Zn2B2S5 (P21) | ML-HSE06 | estimated band gap Eg 3.70 eV